Predictions of a model fitted to DFT for real and hypothetical materials (not simulated directly)

monolayer α-In2Se3 (tetrahedral In down) on MoSi2(110) was studied in ML-r2SCAN+rVV10, where its ideal work of separation (unrelaxed) equals 1.41 J m⁻².

Migration of the yttrium interstitial in hexagonal CaY₂ (P6₃/mmc, No. 194) (path: the easiest) was studied in ML-r2SCAN on a learned potential's paths, where its migration energy barrier equals 0.33 eV.